compound & symmetry & method & maximum longitudinal piezoelectric coefficient e$_{33}$* [C/m2] \\
\hline
Rb$_{2}$ZnSiTeS$_{3}$ & Cm, No. 8 & ML-r2SCAN & 0.19 \\
Mg$_{3}$BeS$_{4}$ & I-42m, No. 121 & ML-r²SCAN+rVV10 and r²SCAN & 0.30 \\
ordered Ba$_{0.5}$Ca$_{0.5}$ZnBr$_{4}$ & I-4, No. 82 & ML-r2SCAN & 0.12 \\
Ba3Cu2Ag4Ge3Te12 & P21212 & ML-r²SCAN+rVV10 and r²SCAN & 0.07 \\